Estimated by a model fitted to DFT

film of Pt2Si3(0001) on NbSe2(0001) by ML-r²SCAN+rVV10 -> work of separation 1.06 J m-2
film of Cu3Sn(100) on ZnAl2O4(111) by ML-r²SCAN+rVV10 (remark: this method failed a lab check: work of separation) -> work of separation 2.14 J m-2
film of HfH2(101) on Er(0001) by ML-r²SCAN+rVV10 -> work of separation 2.31 J m-2
P-421c Pd4Se(110) on R-3m B13C2(01-12) by ML-r²SCAN+rVV10 -> work of separation 3.68 J m-2
film of Ta5N6(10-10) on trigonal GeO2(10-11) by ML-r²SCAN+rVV10 (remark: this method failed a lab check: work of separation) -> work of separation 3.08 J m-2
Al(001) on HfSi2(101) (C49 structure) by ML-r²SCAN+rVV10 (remark: this method has passed no lab check, and failed one on pairs that react) -> work of separation 2.07 J m-2
film of Hf(0001) on CoB(210) by ML-r²SCAN+rVV10 -> work of separation 4.9 J m-2
film of AgI(110) on hexagonal CdS(11-20) by ML-r²SCAN+rVV10 -> work of separation 0.29 J m-2